Ni2 Pt5 Si1(100) surface (space group Aem2, orthorhombic) by ML-r2SCAN => work function Φ 5.2 eV
ordered Ba2.5Ca0.5Ag2(11-1) surface (space group C2/m, monoclinic) by ML-RPBE => *OH adsorption energy ΔE from RPBE -2.0 eV
Ca1 Fe1 Ge1 (space group P4/nmm, tetragonal) by ML-r2SCAN => average linear thermal expansivity at T = 300 K 14 ×10⁻⁶ K⁻¹
Sr2C2O (space group Pnma) by ML-r2SCAN => high-frequency dielectric constant 3.8
ZnxMg1−xTe (x = 0.5625)/In0.3125Al0.125Ga0.5625Sb heterostructure, (001) orientation, at the in-plane lattice constant of AlSb by ML-HSE06 + spin-orbit coupling (remark: this method failed a lab check) => conduction band discontinuity ΔEc (positive if higher in In0.3125Al0.125Ga0.5625Sb) -0.7 eV
Po1 Te1 (space group Fm-3m, cubic) by ML-r2SCAN+rVV10 => enthalpy of formation 0.0 eV atom⁻¹
K1 P6 Rb2 S18 (space group P21, monoclinic), Pd dopant on a S site (Pd_S) by ML-r2SCAN with HSE06 band edges (remark: further charges may be stable) => (-1/0) level relative to the valence band maximum 1.6 eV
Cu2 Gd2 O1 Sn3(104) surface (space group P4/nmm, tetragonal) by ML-r2SCAN => work function Φ 3.9 eV
As1 Pb1 S2 Zr2(011) surface (space group Pmmm, orthorhombic) by ML-r2SCAN => work function Φ 4.2 eV
Ba4 O1 P3 Rb1(211) surface (space group I4/mcm, tetragonal), from the bulk band edges by ML-r2SCAN => ionization energy 2.1 eV
Cl1 F2 Rb1 (space group R-3m, rhombohedral) by ML-r2SCAN => enthalpy of formation -1.8 eV atom⁻¹
Bi2 O3 (space group Pccn, orthorhombic), Zr dopant on a Bi site (Zr_Bi) by ML-HSE06 (remark: further charges may be stable) => (0/+1) level relative to the valence band maximum 3.2 eV